Estimates, from a fitted model

For each compound: ML-estimated Debye temperature θ_D [K]; ML-estimated highest phonon frequency [cm⁻¹]; ML-estimated formation enthalpy [eV atom⁻¹]; ML-estimated thermal conductivity κ [W/(m K)]; ML-estimated volume modulus [GPa]
Mg₀.₉₇Rh₀.₀₃ = 390 282 -0.03 73 39.1
MnFe2Ge2C = 410 574 -0.08 5.4 146
ZrNbTaN₃ = 590 612 -1.48 21.2 294
Ru₃N₄ = 520 765 0.17 23.0 275
K₂Ti₂Nb₂CoO₃ = 370 538 -1.67 6.9 109
O8H16Pb30 [I-43m] = 120 1108 -0.22 6.5 32.9
CdPt = 230 161 -0.38 156 154
Lu0.4Sc0.6MnSi = 410 372 -0.66 3.92 113
Cr₀.₀₄Ge₀.₉₆Te = 220 153 -0.19 1.73 36.9
Pd20Rh31 = 410 233 0.01 106 235
LiAgPt₄ = 260 278 -0.20 46.5 184
Bi₀.₄₇Pb₁.₅₃Pd = 160 147 -0.27 17.6 72
Ni6Fe6C = 390 492 -0.04 18.0 177
LaNi₄Sb₁₂ [Im3̄] = 270 225 -0.32 10.5 85
Cs2Pd3Se4 = 130 259 -0.78 1.15 19.6
TbZnNi₂ [P6₃/mmc] = 280 238 -0.41 26.9 97
Sc₂Ge₂O₇ = 560 953 -2.87 7.2 159
Ba₀.₂Sr₀.₈GaSiH [P3m1] = 370 1149 -0.44 3.96 51
Ca₀.₉₂Sr₀.₀₈Co₁.₈₆As₂ = 270 280 -0.64 14.3 65
EuNiO₂ [P4/nmm] = 370 469 -2.32 5.2 119
ScAsSe₄ = 200 319 -0.79 1.70 28.4
LaIrIn3 = 200 189 -0.59 15.9 82
EuPdZn [Pnma] = 200 178 -0.67 22.1 63
Rb₇Tl₂Zn₂P₃O₁₆ = 250 1028 -2.08 0.99 46.1